Machine-learning estimates for known or invented materials (not first-principles results)

amorphous As80P12Al8 oxide; ML-r²SCAN with HSE06's shift (remark: a learned potential made the glass; this method failed a lab check); predicted Tauc optical gap: 4.56 eV
ScI3 (No. 2); ML-r²SCAN+U+rVV10; electron band mass: 2.29 m_0
amorphous 47Al2O3–28.8HfO2–19.7PbO–4.5La2O3 (mol%); ML-DFT-r2SCAN (remark: a learned potential made the glass); static dielectric constant: 13.4
Pd4Ba3Si4 (No. 71), (112) surface; ML-DFT-r2SCAN; work function φ: 2.99 eV
Bi3BaO4SeI (No. 6); ML-r²SCAN+U; shear modulus of elasticity: 21.9 GPa
Bi2Pd2K (No. 123), (111) surface; ML-DFT-r2SCAN; work function φ: 3.52 eV
Pd(100)–1L-PbI2 interface; ML-r²SCAN+rVV10; work of separation without relaxation: 1.61 J/m2
Rh2Nb4Ta5 (No. 12); ML-DFT-r2SCAN; predicted energy gap: 0.00 eV
amorphous 80Ta2O5–20Al2O3 (mol%); ML-r²SCAN+rVV10 (remark: a learned potential made the glass); formation energy E_f: -3.05 eV atom⁻¹
YScH2Se2 (Pbca); ML-r²SCAN and r²SCAN+rVV10; static dielectric constant: 18.2
Zn5Sn4Sb (No. 65), (010) surface; ML-DFT-r2SCAN; work function φ: 4.38 eV
FeTl3Cl6 (No. 36), (110) surface, from the bulk band edges; ML-DFT-HSE06; ionization energy: 6.88 eV
SrCaAsP2 (P2), interstitial Ca; ML-r²SCAN+rVV10 with HSE06 band edges (remark: further charges may be stable); donor level (0/+) above Ev: 0.85 eV
Ti6IrN4 (Cmcm), (001) surface; ML-DFT (LDA); specific surface energy: 2.56 J/m2
Sc3Zn2Al4 (C2/m); ML-DFT-r2SCAN; compression modulus: 88 GPa
ZrGeTe3S (Cmc21); ML-r²SCAN+rVV10 (remark: without LO-TO splitting); maximum zone-center phonon frequency (no LO-TO splitting): 349 1/cm